The following values are all machine-learning estimates of the named functional's results, rather than calculations or measurements. Some random noise has been added.

Modelling the complex formed when one Ni atom in an interstitial position joins a single B4V defect in diamond-cubic Ge (Fd-3m) (remark: all defects neutral) with ML-estimated HSE06 hybrid DFT, one finds that the interstitial-to-cluster binding energy is about 2.2 eV.
Turning to interstitial Ru placed at the ErZn12-on-SiGe(110) interface (remark: an idealized interface), the ML-estimated r2SCAN meta-GGA segregation energy (dopant energy at the best interface site minus that inside the semiconductor) amounts to -2.5 eV.
Based on ML-estimated HSE06 hybrid DFT, the binding energy (positive if they attract) (between neutral defects) for the lithium-zinc pair (Li_i–Zn_i) in tetragonal ZrSiO4 (I41/amd, #141) is estimated at 0.1 eV.
ML-estimated HSE06 hybrid DFT puts the association energy (energy released on pairing) for neutral defects for the O_Si–Cr_i complex in zinc blende Si0.5Ge0.5 (#216, an ordered alloy) at 2.4 eV.
Turning to a vacancy of As next to Fe on In's site in CuAu-I ordered InGaAs2 (P-4m2, an ordered alloy), the ML-estimated HSE06 hybrid DFT complex binding energy for neutral defects (positive means attraction) amounts to -0.31 eV.
ML-estimated HSE06 hybrid DFT | the Sb-vacancy pair (Sb<sub>N</sub>–v<sub>N</sub>) in c-BN | pairing energy (neutral pair from neutral constituents, energy released on pairing) | about 2.7 eV
The interfacial segregation energy for one P atom in place of a host Si atom at the Si(110) face beneath a layer of Ti3Pd5 (remark: an idealized interface), according to ML-estimated r2SCAN meta-GGA, is about -0.79 eV.
